The numbers that follow are not calculations or measurements: all are machine-learned estimates of what the specified method would give. Some random noise has been added.

The short answer is that the estimated HSE06 E_bind (neutral defects, > 0 is attractive) for Bi on O's site next to interstitial Ta in ZrSiO4 (I41/amd) is 3.97 eV.
The estimated r²SCAN+rVV10 data give the relaxed work of separation (cost per unit area of detaching the film, with the impurity on the more favourable face) for In(101) on C-ended W2C(110) with 7.5 B atoms per square nanometre between them (remark: this method has passed no lab check, and failed one on pairs that react) as 1.39 J m⁻².
In estimated r²SCAN+rVV10, the relaxed film-substrate work of separation associated with the K(110)/LaB6(111) junction incorporating 1.2e15 H atoms per square centimetre (remark: this method has passed no lab check, and failed one on pairs that react) is 0.8 J m⁻².
Based on estimated HSE06, the complex binding energy (positive = bound) for neutral pair from neutral constituents for a carbon–calcium defect pair (C_i–Ca_Ge) in α-germanium is estimated at 2.26 eV.
Note that the estimated r²SCAN relaxed work of separation (impurity left on the energetically preferred surface) for a layer of Au(001) on a substrate of TiN(001) with 8.7 atoms/nm² of N sandwiched between them (remark: not checked against measurements) is 0.48 J m⁻².
Density functional theory with estimated r²SCAN+rVV10 puts the relaxed work of separation for the interface between Ir(001) and Ta2O5(110) containing 4.1e14 atoms/cm² of Cl (remark: this method failed a lab check: a work of adhesion's change between two substrates) at 0.7 J m⁻².
Our estimated HSE06 estimate of the E_bind for neutral defects (positive means attraction) for interstitial platinum adjacent to interstitial manganese in rutile TiO2 (P4_2/mnm, tetragonal) is about -0.5 eV.
For diamond-cubic Ge (Fd3̄m) containing the Cl_i defect attached to a vacancy with two S on neighbouring lattice sites, we find the estimated HSE06 trapping energy (energy released when the neutral cluster binds one more neutral interstitial) to be 3.1 eV.
Entry for Bi on O's site next to interstitial Mo in rutile SnO2 (P42/mnm): estimated HSE06 association energy for neutral pair from neutral constituents (positive means attraction) = about 0.61 eV.
